Properties predicted by machine learning for materials that may not exist (not calculations).

Task: estimate the ML-r2SCAN+U and HSE06 result for LaO4PbV (space group I4mm, #107).
Answer: integrated IR intensity (strongest peak) 2342 km/mol

Q: What does ML-r2SCAN and PBEsol+U give for Cd3IrO6 (space group P21/c, #14)?
A: The integrated IR intensity (strongest peak) is 2043 km/mol.

Q: What does ML-r2SCAN+rVV10 and r2SCAN give for DyRbSe2 (space group R-3m, #166)?
A: The integrated IR intensity (strongest peak) is 582 km/mol.

Task: estimate the ML-r2SCAN+rVV10 and r2SCAN result for KNa2RbSTe (space group P-1, #2).
Answer: integrated IR intensity (strongest peak) 172 km/mol

Task: estimate the ML-r2SCAN result for GaMg3P3 (space group C2, #5).
Answer: integrated IR intensity (strongest peak) 628 km/mol

Q: What does ML-r2SCAN+rVV10 and r2SCAN give for Br2CIn2 (space group R-3m, #166)?
A: The integrated IR intensity (strongest peak) is 1817 km/mol.

Q: What does ML-r2SCAN give for Bi3GaO6 (space group Cmc21, #36)?
A: The integrated IR intensity (strongest peak) is 1321 km/mol.

Task: estimate the ML-r2SCAN result for Ba2O6TaY (space group P21/c, #14).
Answer: integrated IR intensity (strongest peak) 1632 km/mol

Q: What does ML-r2SCAN and HSE06 give for Ag2HfO3 (space group C2/m, #12)?
A: The integrated IR intensity (strongest peak) is 1137 km/mol.

Q: What does ML-r2SCAN give for Cl10F3GeO14Pa3Sn (space group P-4, #81)?
A: The integrated IR intensity (strongest peak) is 3797 km/mol.

Task: estimate the ML-r2SCAN result for BOPSr (space group P63mc, #186).
Answer: integrated IR intensity (strongest peak) 1328 km/mol

Q: What does ML-r2SCAN give for AuCl4Na (space group I4/mcm, #140)?
A: The integrated IR intensity (strongest peak) is 161 km/mol.

Task: estimate the ML-r2SCAN result for Mo2SiO6 (space group P21/c).
Answer: integrated IR intensity (strongest peak) 2082 km/mol

Task: estimate the ML-r2SCAN result for CuNdO8W2 (space group P-1, #2).
Answer: integrated IR intensity (strongest peak) 2245 km/mol

Q: What does ML-r2SCAN+rVV10 and r2SCAN give for Cu4HfTe4 (space group I-42m, #121)?
A: The integrated IR intensity (strongest peak) is 131 km/mol.

Task: estimate the ML-r2SCAN+rVV10 and r2SCAN result for CdIn4P4Se (space group R3m).
Answer: integrated IR intensity (strongest peak) 1418 km/mol